Estimates, from a fitted model

WTm2O6 is associated with an ML-estimated highest Γ-point phonon frequency of 1000 cm⁻¹.

Li3Hf18Mo2 is associated with an ML-estimated highest Γ-point phonon frequency of 340 cm⁻¹.

W4B is associated with an ML-estimated highest Γ-point phonon frequency of 510 cm⁻¹.

CuCs2I4 is associated with an ML-estimated highest Γ-point phonon frequency of 150 cm⁻¹.